Machine-learning estimates for known or invented materials (not calculations).

Q: What does ML-r2SCAN give for Sc deposited on CdSe(10-10)?
A: The interface energy is -2.31 J/m².

Task: estimate the ML-HSE06 result for Mg3Cu3(PO4)4 [C2/c, no. 15].
Answer: electronic permittivity 2.92

Task: estimate the ML-r2SCAN+rVV10 with HSE06 band edges result for Pt(001) on a Ti-terminated CaTiO3(010) substrate.
Answer: electron barrier 1.11 eV

Q: What does ML-r2SCAN+rVV10 give for half-Heusler ZrCoBi (absolute temperature 300 K)?
A: The isotopically pure lattice thermal conductivity is 20.2 W/(m K).